{"formula": "a-SiO2/(Ti,Al)Ox/a-HfO2 (Ti:Al = 75:25 in the interlayer)", "xc": "ML-r2SCAN meta-GGA", "remark": "a learned potential made the glass; this method failed a lab check; the HfO2 is largely crystalline", "gate threshold voltage shift [V]": 0.01}
{"formula": "a-SiO2/a-HfO2 (oxide layer: 50% Bi + 50% Lu, 10.9×10¹⁴ cations/cm²)", "xc": "ML-r2SCAN meta-GGA", "remark": "a learned potential made the glass; this method failed a lab check; the HfO2 is largely crystalline", "gate threshold voltage shift [V]": -0.51}
{"formula": "a-SiO2/(Al,Sm)Ox/a-HfO2 (Al:Sm = 50:50 in the interlayer)", "xc": "ML-r2SCAN meta-GGA", "remark": "a learned potential made the glass; this method failed a lab check; the HfO2 is largely crystalline", "gate threshold voltage shift [V]": -0.25}
{"formula": "a-SiO2/(Cs,Te)Ox/a-HfO2 (Cs:Te = 75:25 in the interlayer)", "xc": "ML-r2SCAN meta-GGA", "remark": "a learned potential made the glass; this method failed a lab check; the HfO2 is largely crystalline", "gate threshold voltage shift [V]": -1.83}
{"formula": "a-SiO2/(Ga,Be)Ox/a-HfO2 (Ga:Be = 75:25 in the interlayer)", "xc": "ML-r2SCAN meta-GGA", "remark": "a learned potential made the glass; this method failed a lab check; the HfO2 is largely crystalline", "gate threshold voltage shift [V]": 0.13}
{"formula": "amorphous SiO2/HfO2 with an oxide layer of 75% Ta and 25% Nd", "xc": "ML-r2SCAN meta-GGA", "remark": "a learned potential made the glass; this method failed a lab check; the HfO2 is largely crystalline", "gate threshold voltage shift [V]": -0.22}
{"formula": "amorphous SiO2/HfO2 with an oxide layer of 50% La and 50% Tc", "xc": "ML-r2SCAN meta-GGA", "remark": "a learned potential made the glass; this method failed a lab check; the HfO2 is largely crystalline", "gate threshold voltage shift [V]": -0.47}
{"formula": "a-SiO2/(U,Po)Ox/a-HfO2 (U:Po = 75:25 in the interlayer)", "xc": "ML-r2SCAN meta-GGA", "remark": "a learned potential made the glass; this method failed a lab check; the HfO2 is largely crystalline", "gate threshold voltage shift [V]": -0.52}
{"formula": "a-SiO2/(Lu,Mg)Ox/a-HfO2 (Lu:Mg = 75:25 in the interlayer)", "xc": "ML-r2SCAN meta-GGA", "remark": "a learned potential made the glass; this method failed a lab check; the HfO2 is largely crystalline", "gate threshold voltage shift [V]": -0.26}
{"formula": "a-SiO2/(Dy,C)Ox/a-HfO2 (Dy:C = 75:25 in the interlayer)", "xc": "ML-r2SCAN meta-GGA", "remark": "a learned potential made the glass; this method failed a lab check; the HfO2 is largely crystalline", "gate threshold voltage shift [V]": -0.38}
{"formula": "a-SiO2/(Ca,La)Ox/a-HfO2 (Ca:La = 75:25 in the interlayer)", "xc": "ML-r2SCAN meta-GGA", "remark": "a learned potential made the glass; this method failed a lab check; the HfO2 is largely crystalline", "gate threshold voltage shift [V]": -0.83}
{"formula": "amorphous SiO2/HfO2 with an oxide layer of 75% W and 25% Ag", "xc": "ML-r2SCAN meta-GGA", "remark": "a learned potential made the glass; this method failed a lab check; the HfO2 is largely crystalline", "gate threshold voltage shift [V]": -0.52}
{"formula": "a-SiO2/(Gd,Ce)Ox/a-HfO2 (Gd:Ce = 75:25 in the interlayer)", "xc": "ML-r2SCAN meta-GGA", "remark": "a learned potential made the glass; this method failed a lab check; the HfO2 is largely crystalline", "gate threshold voltage shift [V]": -0.48}
{"formula": "a-SiO2/(Lu,Sm)Ox/a-HfO2 (Lu:Sm = 50:50 in the interlayer)", "xc": "ML-r2SCAN meta-GGA", "remark": "a learned potential made the glass; this method failed a lab check; the HfO2 is largely crystalline", "gate threshold voltage shift [V]": -0.37}
{"formula": "amorphous SiO2/HfO2 with an oxide layer of 75% La and 25% Tl", "xc": "ML-r2SCAN meta-GGA", "remark": "a learned potential made the glass; this method failed a lab check; the HfO2 is largely crystalline", "gate threshold voltage shift [V]": -0.79}
{"formula": "a-SiO2/(Gd,V)Ox/a-HfO2 (Gd:V = 50:50 in the interlayer)", "xc": "ML-r2SCAN meta-GGA", "remark": "a learned potential made the glass; this method failed a lab check; the HfO2 is largely crystalline", "gate threshold voltage shift [V]": -0.26}
{"formula": "a-SiO2/(Ba,Tb)Ox/a-HfO2 (Ba:Tb = 50:50 in the interlayer)", "xc": "ML-r2SCAN meta-GGA", "remark": "a learned potential made the glass; this method failed a lab check; the HfO2 is largely crystalline", "gate threshold voltage shift [V]": -0.96}
{"formula": "a-SiO2/(Gd,Ti)Ox/a-HfO2 (Gd:Ti = 75:25 in the interlayer)", "xc": "ML-r2SCAN meta-GGA", "remark": "a learned potential made the glass; this method failed a lab check; the HfO2 is largely crystalline", "gate threshold voltage shift [V]": -0.32}
{"formula": "a-SiO2/(Ca,Ga)Ox/a-HfO2 (Ca:Ga = 75:25 in the interlayer)", "xc": "ML-r2SCAN meta-GGA", "remark": "a learned potential made the glass; this method failed a lab check; the HfO2 is largely crystalline", "gate threshold voltage shift [V]": -0.66}
{"formula": "amorphous SiO2/HfO2 with an oxide layer of B", "xc": "ML-r2SCAN meta-GGA", "remark": "a learned potential made the glass; this method failed a lab check; the HfO2 is largely crystalline", "gate threshold voltage shift [V]": -0.14}
{"formula": "a-SiO2/(Lu,Sc)Ox/a-HfO2 (Lu:Sc = 50:50 in the interlayer)", "xc": "ML-r2SCAN meta-GGA", "remark": "a learned potential made the glass; this method failed a lab check; the HfO2 is largely crystalline", "gate threshold voltage shift [V]": -0.19}
{"formula": "a-SiO2/a-HfO2 (oxide layer: 50% Ca + 50% Ta, 10.9×10¹⁴ cations/cm²)", "xc": "ML-r2SCAN meta-GGA", "remark": "a learned potential made the glass; this method failed a lab check; the HfO2 is largely crystalline", "gate threshold voltage shift [V]": -0.47}
{"formula": "a-SiO2/a-HfO2 (oxide layer: 50% P + 50% V, 3.6×10¹⁴ cations/cm²)", "xc": "ML-r2SCAN meta-GGA", "remark": "a learned potential made the glass; this method failed a lab check; the HfO2 is largely crystalline", "gate threshold voltage shift [V]": -0.39}
{"formula": "a-SiO2/(Lu,Ti)Ox/a-HfO2 (Lu:Ti = 75:25 in the interlayer)", "xc": "ML-r2SCAN meta-GGA", "remark": "a learned potential made the glass; this method failed a lab check; the HfO2 is largely crystalline", "gate threshold voltage shift [V]": -0.15}